Neural-network predictions for possibly hypothetical materials:

- Co6Cu9F40Mn5 (Cmcm): ML-r2SCAN+U minimum lattice thermal conductivity 1.14 W/(m K)
- In7Pt3 (Im-3m): ML-r2SCAN (remark: probably metallic, and in good metals electrons carry most of the heat) minimum lattice thermal conductivity 0.587 W/(m K)
- BiLi4Se8Y3 (R-3m): ML-r2SCAN+rVV10 minimum lattice thermal conductivity 0.592 W/(m K)
- Cu5LaSi (P-62m): ML-r2SCAN (remark: probably metallic, and in good metals electrons carry most of the heat) minimum lattice thermal conductivity 0.84 W/(m K)
- B5Ir (P-62m): ML-r2SCAN (remark: probably metallic, and in good metals electrons carry most of the heat) minimum lattice thermal conductivity 2.16 W/(m K)
- Hf20Os7Pt2V6Zr6 (P2): ML-r2SCAN (remark: probably metallic, and in good metals electrons carry most of the heat) minimum lattice thermal conductivity 0.693 W/(m K)
- BaMnS6Sb2 (P-1): ML-r2SCAN minimum lattice thermal conductivity 0.476 W/(m K)
- GeNb2Zr (Cmcm): ML-r2SCAN (remark: probably metallic, and in good metals electrons carry most of the heat) minimum lattice thermal conductivity 0.89 W/(m K)
- C6H5IN2O2 (P-1): ML-r2SCAN+rVV10 minimum lattice thermal conductivity 0.678 W/(m K)
- O6PdTb2TeTi (P21/m): ML-r2SCAN minimum lattice thermal conductivity 0.98 W/(m K)
- In3MoPd2Zn (P4/m): ML-r2SCAN (remark: probably metallic, and in good metals electrons carry most of the heat) minimum lattice thermal conductivity 0.701 W/(m K)
- Mg9Ni8Pd5 (Pm-3m): ML-r2SCAN (remark: probably metallic, and in good metals electrons carry most of the heat) minimum lattice thermal conductivity 1.01 W/(m K)
- Ir3RhSb4Y2 (P-4m2): ML-r2SCAN (remark: probably metallic, and in good metals electrons carry most of the heat) minimum lattice thermal conductivity 0.524 W/(m K)
- BaAg3 (R-3m): ML-r2SCAN (remark: probably metallic, and in good metals electrons carry most of the heat) minimum lattice thermal conductivity 0.384 W/(m K)
- Mg3SnTi2N6 (C2/m): ML-r2SCAN minimum lattice thermal conductivity 2.33 W/(m K)
- AgMg2O6W (P21/c): ML-r2SCAN minimum lattice thermal conductivity 1.30 W/(m K)
- Sn2Te3Zn (P-3m1): ML-r2SCAN+rVV10 (remark: probably metallic, and in good metals electrons carry most of the heat) minimum lattice thermal conductivity 0.419 W/(m K)
- La2PtSi3 (P6/mmm): ML-r2SCAN (remark: probably metallic, and in good metals electrons carry most of the heat) minimum lattice thermal conductivity 0.807 W/(m K)
- CoCuFe4PbYb (P-3m1): ML-r2SCAN (remark: probably metallic, and in good metals electrons carry most of the heat) minimum lattice thermal conductivity 0.690 W/(m K)
- V5P3C (P63/mcm): ML-r2SCAN (remark: probably metallic, and in good metals electrons carry most of the heat) minimum lattice thermal conductivity 1.85 W/(m K)
- Cu3Ge2I2O14Se2 (Cmc21): ML-r2SCAN+rVV10 minimum lattice thermal conductivity 0.84 W/(m K)
- CoIrMgNb (F-43m): ML-r2SCAN (remark: probably metallic, and in good metals electrons carry most of the heat) minimum lattice thermal conductivity 1.01 W/(m K)
- Fe6Ta2Ti (P6/mmm): ML-r2SCAN (remark: probably metallic, and in good metals electrons carry most of the heat) minimum lattice thermal conductivity 1.14 W/(m K)
- C6H6ClO2PSn (P-1): ML-r2SCAN minimum lattice thermal conductivity 0.648 W/(m K)
- Hg2Ti5V (P-4m2): ML-r2SCAN (remark: probably metallic, and in good metals electrons carry most of the heat) minimum lattice thermal conductivity 0.87 W/(m K)
- Cr4In3O12Si (I222): ML-r2SCAN+U minimum lattice thermal conductivity 1.70 W/(m K)
- Cu3Ir (Cmmm): ML-r2SCAN (remark: probably metallic, and in good metals electrons carry most of the heat) minimum lattice thermal conductivity 1.00 W/(m K)
- C24F30Ho2O18P6 (P-1): ML-r2SCAN+rVV10 minimum lattice thermal conductivity 0.669 W/(m K)
- AgIn7 (Fm-3m): ML-r2SCAN (remark: probably metallic, and in good metals electrons carry most of the heat) minimum lattice thermal conductivity 0.300 W/(m K)
- Ga6In2Mg (P2/m): ML-r2SCAN (remark: probably metallic, and in good metals electrons carry most of the heat) minimum lattice thermal conductivity 0.449 W/(m K)
- ScPt2GaC2 (P63/mmc): ML-r2SCAN (remark: probably metallic, and in good metals electrons carry most of the heat) minimum lattice thermal conductivity 1.00 W/(m K)
- Co21Fe7HfRe2 (P312): ML-r2SCAN (remark: probably metallic, and in good metals electrons carry most of the heat) minimum lattice thermal conductivity 1.21 W/(m K)